Task: estimate the ML-r²SCAN+rVV10 result for K$_2$AuBr$_5$ (space group Cc).
Answer: effective mass of holes 2.90 m₀

Q: What does ML-r²SCAN+U+rVV10 give for Fr$_2$NaUCl$_6$ (space group Fm$\bar{3}$m)?
A: The effective mass of holes is 19.0 m₀.

Task: estimate the ML-r²SCAN+rVV10 result for CaSb$_2$S$_4$ (space group Pnma).
Answer: effective mass of holes 1.19 m₀

Task: estimate the ML-r²SCAN+rVV10 result for CsBiHgBr$_6$ (space group P312).
Answer: effective mass of holes 10.0 m₀

Task: estimate the ML-r²SCAN+U+rVV10 result for Li$_5$CrCl$_8$ (space group Cmmm).
Answer: effective mass of holes 3.7 m₀

Q: What does ML-r2SCAN meta-GGA give for Cs$_3$TcF$_7$ (space group P4/mbm)?
A: The effective mass of holes is 36 m₀.

Q: What does ML-r²SCAN+rVV10 give for C$_{14}$H$_9$F$_5$Se$_2$O$_2$ (space group P2$_1$)?
A: The effective mass of holes is 7.5 m₀.

Q: What does ML-r²SCAN+rVV10 give for CaLaMgTaO$_6$ (space group Pc)?
A: The effective mass of holes is 5.2 m₀.

Task: estimate the ML-r²SCAN+rVV10 result for TlLaHgSe$_3$ (space group Cmcm).
Answer: effective mass of holes 0.84 m₀

Q: What does ML-r2SCAN meta-GGA give for Sr$_2$SiO$_4$ (space group P2$_1$/c)?
A: The effective mass of holes is 7.2 m₀.

Task: estimate the ML-r²SCAN+rVV10 result for C4H7ZnNO5 (space group P21/c).
Answer: effective mass of holes 6.8 m₀

Task: estimate the ML-r²SCAN+U result for SrNiTi(PO$_4$)$_3$ (space group R3).
Answer: effective mass of holes 5.5 m₀